Approximate values: calculated results with some random noise added.

Q: What is the approximate HSE06 hybrid DFT Eb (EF at the CBM, positive if bound) for Ge on Al's site next to N on O's site in alpha-Al2O3 (R-3c) (remark: some electrons of Ge_Al(-3) may be the host's own)? A: -1.16 eV.
Applied to the Si-on-Si₀.₇₅Ge₀.₂₅(001) heterojunction with Te incorporated on an interfacial Ge or Si lattice site (0.83 x 10^14 cm^-2) (remark: the alloy is an ordered stand-in), approximate r2SCAN meta-GGA gives the segregation energy relative to bulk silicon as 0.0 eV.
The approximate r²SCAN+rVV10 value of the unrelaxed interfacial cleavage energy for monolayer Bi₂Te₃ contacted by Pd(100) (remark: the sheet didn't stay whole) is 3.30 J m-2.
The approximate HSE06 hybrid DFT data give the metastable (-2/-3) thermodynamic transition level below the conduction band edge for In substituting for Hf in hafnium dioxide (Pca2₁) (remark: some electrons of In_Hf(-3) may be the host's own; the host may rearrange around In_Hf(-3)) as 0.79 eV.
Checked the approximate HSE06 hybrid DFT Eb (neutral defects, positive if bound) for Ge substituting for Zr complexed with Ge substituting for Zr in m-zirconium oxide and got about 0.3 eV.
For P for Ge in the film (site 1, with 3 Ti and 2 Si as neighbours) at a contact of amorphous Ti0.62(Si,Ge)0.38 on Si0.5Ge0.5, sample 1, the approximate HSE06 + SOC ΦBn shift is -0.2 eV.
Note that the approximate r2SCAN meta-GGA work of separation with slabs frozen at the interface geometry for crystalline TcW on amorphous ZrO2 with 4.5 O/nm² between them (remark: a learned potential made the glass) is about 4.45 J m-2.
Turning to B diffusing interstitially in tungsten(IV) selenide (P6₃/mmc, bulk 2H, +1 charge state), the approximate r2SCAN meta-GGA E_mig within the (0 0 1) plane amounts to 0.6 eV.
Within approximate r2SCAN meta-GGA, the grain boundary segregation energy per defect for the ruthenium (101̄2) grain boundary co-doped with carbon (interstitial site 3) and sulfur (tight substitutional site) comes to -0.94 eV.
